Neural-network predictions for materials that may not exist (not calculations):

Ca6GeBi [P4/mmm, tetragonal] by ML-r2SCAN → elastic constant (C44) 26 GPa
LaInSnGe [Pmmm] by ML-r2SCAN → elastic constant (C44) 38 GPa
Hf2AuGa3 [Cm] by ML-r2SCAN → elastic constant (C44) 63 GPa
Fe2NiAu5 [Pm] by ML-r2SCAN → elastic constant (C44) 43 GPa
Sc6SbP5 [C2/m, monoclinic] by ML-r2SCAN → elastic constant (C44) 79 GPa
AlTe [Pm-3m] by ML-r2SCAN+rVV10 → elastic constant (C44) 8 GPa
Zn2Mn2Y [I4/mmm, tetragonal] by ML-r2SCAN → elastic constant (C44) 57 GPa
Ti7W6O30 [P1] by ML-r2SCAN+U+rVV10 → elastic constant (C44) 57 GPa
Fe2Si7Ir3 [I4mm, tetragonal] by ML-r2SCAN → elastic constant (C44) 107 GPa
ZrOs2Si [Fm-3m, cubic] by ML-r2SCAN → elastic constant (C44) 102 GPa
Bi2ZnCa2 [Cmc21, orthorhombic] by ML-r2SCAN+rVV10 → elastic constant (C44) 16 GPa
Ba2Si2Ag12Ge9Ru6 [C2/m, monoclinic] by ML-r2SCAN → elastic constant (C44) 43 GPa